Values estimated by a neural network.

Formula & Symmetry & Method & Static dielectric constant \\
\hline
strontium zinc phosphide Sr2ZnP2 & Cmc21 & ML-HSEsol & 15.8 \\